junction between β-Al1.25In0.5Ga0.25O3 and β-Ga1.75In0.25O3, coherently strained to (010)-oriented β-Al1.5In0.25Ga0.25O3 / an ML model of a dielectric-dependent hybrid with spin–orbit coupling (remark: this method failed a lab check) / electron barrier from the first layer into the second -0.62 eV
junction between LaLu0.5Al0.5O3 and Sr0.5Ba0.5ZrO3, coherently strained to (001)-oriented SrHf0.75Ti0.25O3 / an ML model of a dielectric-dependent hybrid with spin–orbit coupling (remark: this method failed a lab check) / electron barrier from the first layer into the second -1.62 eV
β-Al0.75In0.5Ga0.75O3/β-Al1.5In0.25Ga0.25O3 on β-In0.5Ga1.5O3(001) / an ML model of a dielectric-dependent hybrid with spin–orbit coupling (remark: this method failed a lab check) / electron barrier from the first layer into the second 0.65 eV
PbZrO3/SrHf0.5Ti0.5O3 on PbHf0.25Sn0.75O3(001) / an ML model of a dielectric-dependent hybrid with spin–orbit coupling (remark: this method failed a lab check) / electron barrier from the first layer into the second 0.06 eV
junction between SrTi0.75Sn0.25O3 and PbTi0.5Sn0.5O3, coherently strained to (001)-oriented KTaO3 / an ML model of a dielectric-dependent hybrid with spin–orbit coupling (remark: this method failed a lab check) / electron barrier from the first layer into the second 0.31 eV
junction between β-AlGaO3 and β-In0.5Al1.5O3, coherently strained to (001)-oriented β-Al0.5Ga1.5O3 / an ML model of a dielectric-dependent hybrid with spin–orbit coupling (remark: this method failed a lab check) / electron barrier from the first layer into the second -0.15 eV
La0.5Bi0.5ScO3/LaAl0.5Sc0.5O3 on GdScO3(001) / an ML model of a dielectric-dependent hybrid with spin–orbit coupling (remark: this method failed a lab check) / electron barrier from the first layer into the second 1.63 eV
SrTiO3/AgTaO3 on PbZr0.5Hf0.5O3(001) / an ML model of a dielectric-dependent hybrid with spin–orbit coupling (remark: this method failed a lab check) / electron barrier from the first layer into the second 0.18 eV
junction between KTaO3 and SrGe0.25Zr0.75O3, coherently strained to (001)-oriented NdScO3 / an ML model of a dielectric-dependent hybrid with spin–orbit coupling (remark: this method failed a lab check) / electron barrier from the first layer into the second 2.14 eV
junction between SrSnO3 and KTaO3, coherently strained to (001)-oriented La0.5Bi0.5LuO3 / an ML model of a dielectric-dependent hybrid with spin–orbit coupling (remark: this method failed a lab check) / electron barrier from the first layer into the second 0.02 eV
junction between SrSn0.75Hf0.25O3 and KTaO3, coherently strained to (001)-oriented KTa0.25Nb0.75O3 / an ML model of a dielectric-dependent hybrid with spin–orbit coupling (remark: this method failed a lab check) / electron barrier from the first layer into the second -1.32 eV
junction between β-Sn1.5Sc0.25Lu0.25O3 and β-Ga2O3, coherently strained to (010)-oriented β-Al0.25Ga1.75O3 / an ML model of a dielectric-dependent hybrid with spin–orbit coupling (remark: this method failed a lab check) / electron barrier from the first layer into the second 0.51 eV